Estimates for ideal, clean interfaces

Crystal  Theory  Remark  Work of separation [J/m²]
B1 MgO (100)/trigonal CaMg2As2 (10-11)  ML-predicted r2SCAN+rVV10  -  0.5
CsCl-type TbMg (100)/inverse perovskite K3AuO (110)  ML-predicted r2SCAN+rVV10  this method failed a lab check: work of separation  1.1
cubic PrH2 (110)/cubic LaRh2 (110)  ML-predicted r2SCAN+rVV10  -  2.4
hexagonal MoC (10-10)/rhombohedral Bi2Te2Se (0001)  ML-predicted r2SCAN+rVV10  this method failed a lab check: work of separation  0.5
Fm-3m CrN(100) on I-42m Cu2WS4(001)  ML-predicted r2SCAN+rVV10  -  0.5
rhombohedral BiI3 (01-12)/stannite-type Cu2CdSnTe4 (101)  ML-predicted r2SCAN+rVV10  -  0.3
matlockite-type BaHCl (001)/cubic ZrO2 (111)  ML-predicted r2SCAN+rVV10  -  0.4
face-centered cubic Ac (100)/trigonal CaMg2As2 (10-11)  ML-predicted r2SCAN+rVV10  this method failed a lab check: work of separation  1.1
hexagonal WC (10-11)/rhombohedral RbTmO2 (10-14)  ML-predicted r2SCAN+rVV10  this method failed a lab check: work of separation  1.9
tetragonal Pt3Ge (101)/body-centered cubic Mo (110)  ML-predicted r2SCAN+rVV10  -  4.6
Pmmn RuB2(001) on R-3m RbPrSe2(10-14)  ML-predicted r2SCAN+rVV10  this method failed a lab check: work of separation  1.6
CaF2-type NiSi2 (111)/D03 Fe3Si (111)  ML-predicted r2SCAN+rVV10  -  5.2
cubic CeO2 (111)/hexagonal K3As (10-10)  ML-predicted r2SCAN+rVV10  -  0.6
rhombohedral Ni3C (10-14)/hexagonal LaZn5 (11-21)  ML-predicted r2SCAN+rVV10  -  3.6
monoclinic SrBi2O4 (100)/rhombohedral RbLaS2 (10-14)  ML-predicted r2SCAN+rVV10  -  0.4
orthorhombic perovskite SrNbO3 (100)/orthorhombic LaInO3 (100)  ML-predicted r2SCAN+rVV10  this method failed a lab check: work of separation  2.8
Fd-3m LaPt2(111) on P4/mcc NbTe4(111)  ML-predicted r2SCAN+rVV10  -  2.5
cubic MgAu (111)/face-centered cubic Pd (111)  ML-predicted r2SCAN+rVV10  -  3.1
hexagonal ZrB2 (10-11)/tetragonal Mo2N (001)  ML-predicted r2SCAN+rVV10  -  3.7
tetragonal NbP (001)/bcc Cr (110)  ML-predicted r2SCAN+rVV10  -  3.8
Im-3m V(111) on P4/mmm TaRu(111)  ML-predicted r2SCAN+rVV10  -  5.4
hexagonal Sr (10-11)/cubic RuAl (100)  ML-predicted r2SCAN+rVV10  -  2.5
hexagonal close-packed Lu (10-10)/orthorhombic Si2N2O (110)  ML-predicted r2SCAN+rVV10  this method failed a lab check: work of separation  2.9
hexagonal Pt2Si3 (0001)/hcp Er (0001)  ML-predicted r2SCAN+rVV10  -  3.7